Y2H4Se (space group R-3m) / ML-r2SCAN+rVV10 / effective mass of electrons 0.70 m_e
Fr2CuGe2O6 (space group Fdd2, #43) / ML-r2SCAN / effective mass of electrons 20.7 m_e
C18H18O4S2 (space group C2) / ML-r2SCAN+rVV10 / effective mass of electrons 4.7 m_e
(H3O)C2O2Br2F·5H2O (space group P-1, #2) / ML-r2SCAN+rVV10 / effective mass of electrons 4.8 m_e
TiY2O5 (space group C2/c, #15) / ML-r2SCAN+rVV10 / effective mass of electrons 4.1 m_e
C12H8Cu2N4S3 (space group P2/c, #13) / ML-r2SCAN+rVV10 / effective mass of electrons 4.4 m_e
CsKMg2Sb2 (space group P4mm) / ML-r2SCAN+rVV10 / effective mass of electrons 0.30 m_e
Al2Zn2S5 (space group I-4m2, #119) / ML-r2SCAN+rVV10 / effective mass of electrons 0.34 m_e
NaAgSiF6 (space group P321) / ML-r2SCAN / effective mass of electrons 0.64 m_e
Pb26HgS27 (space group Fm-3m) / ML-r2SCAN+rVV10 / effective mass of electrons 0.209 m_e
Ga2TlKI4 (space group P2/m, #10) / ML-r2SCAN+rVV10 / effective mass of electrons 0.33 m_e
IrCdKCl6 (space group P312, #149) / ML-r2SCAN+rVV10 / effective mass of electrons 5.5 m_e
Tl2S (space group P3, #143) / ML-r2SCAN+rVV10 / effective mass of electrons 0.48 m_e
EuCd2I12Br2 (space group P21/c) / ML-r2SCAN+rVV10 / effective mass of electrons 1.98 m_e
SnBe2GeP4 (space group P2221, #17) / ML-HSE06 with spin-orbit coupling where it matters, over all directions / effective mass of electrons 0.40 m_e
GaAl2Ag3Se6 (space group C2, #5) / ML-r2SCAN+rVV10 / effective mass of electrons 0.163 m_e
Fr2KTlBr6 (space group Fm-3m) / ML-r2SCAN+rVV10 / effective mass of electrons 0.46 m_e
Ca3MgO4 (space group Pmn21, #31), carriers: both / ML-HSE06 with spin-orbit coupling where it matters, over all directions / effective mass of electrons 0.47 m_e
La2CuTiS5 (space group Cmc21) / ML-r2SCAN / effective mass of electrons 2.06 m_e
CuPuCaBaO6 (space group I4/m, #87) / ML-r2SCAN+U+rVV10 / effective mass of electrons 6.0 m_e
Sr2SiO4 (space group Pnma, #62) / ML-r2SCAN / effective mass of electrons 0.48 m_e
C28H32MnN10O8 (space group P-1, #2) / ML-r2SCAN+rVV10 / effective mass of electrons 7.4 m_e
Ba3La3CuAg2Te9 (space group Cmcm) / ML-r2SCAN+rVV10 / effective mass of electrons 0.63 m_e
NiSc2O4 (space group P-3m1, #164) / ML-r2SCAN+U / effective mass of electrons 3.3 m_e